amorphous Hf79S21 oxide by ML-r2SCAN meta-GGA (remark: a learned potential made the glass) => ε(0) 14.6
a-Sn0.1Se0.8S0.1 by ML-r2SCAN meta-GGA (remark: a learned potential made the glass) => ε(0) 8.8